Estimates, from a fitted model

For each compound: ML-estimated band gap energy [electron volts]; ML-estimated Debye temperature [K]; ML-estimated bulk modulus K [gigapascals]
Al2Cd3F12 = 7.4, 361, 77
Ba4Fe2O7 = 2.4, 317, 80
GdSc2BiO6 = 3.4, 425, 146
Nd2.96Gd0.04Mg0.5SiS7 = 2.7, 302, 67
KTi2SbO6 = 3.2, 427, 83
orthorhombic Al4GaSbS9 (#41) = 2.9, 287, 31.4
tetragonal Ga2HgSe3.6S0.4 (#82) = 2.0, 206, 42.8
Ba1.6Zn0.2Ga0.4B2S5.2 = 3.4, 253, 32.7